Properties predicted by machine learning for possibly hypothetical materials (not simulated directly)

compound  theory  remark  result
orthorhombic AlInN2(110) [wurtzite (10-10)]/rhombohedral RbTmS2(0001) junction  ML-r²SCAN+rVV10 with HSE06 band edges  4f levels left out  VBO (AlInN2 relative to RbTmS2) -2.04 eV
melt-quenched amorphous Ge0.11As0.25Te0.25Se0.39  ML-DFT (r2SCAN)  a learned potential made the glass  DC dielectric constant 13.7